A fitted model's guesses

According to ML-r²SCAN, Zr2Ni on Ge(001) has an interfacial energy σ of -0.6 J m⁻².
At the ML-r²SCAN level, the HfGe/InAlP<sub>2</sub> (001) interface shows an interfacial energy σ of 0.4 J m⁻².
At the ML-r²SCAN level, the YIr/AlSb (110) interface shows an interfacial energy σ of -0.1 J m⁻².
According to ML-r²SCAN, the Ba/AlN (0001) interface has an interfacial energy σ of 1.5 J m⁻².
At the ML-r²SCAN level, the LaC<sub>2</sub>/diamond (111) interface shows an interfacial energy σ of 3.0 J m⁻².
At the ML-r²SCAN level, ZrN on AlAs(110) shows an interfacial energy σ of 1.6 J m⁻².
According to ML-r²SCAN, the Zr/6H-SiC (000-1) interface has an interfacial energy σ of -0.8 J m⁻².
At the ML-r²SCAN level, the Re/GaAs (001) interface shows an interfacial energy σ of 1.6 J m⁻².